Estimated by a model fitted to DFT

| formula | theory | work of separation [J/m²] |
|---|---|---|
| vanadium(111)/niobium-tin(111) | ML-estimated r2SCAN+rVV10 | 5 |
| Co2FeAl(100)/Zr5Te4(100) | ML-estimated r2SCAN+rVV10 | 2.4 |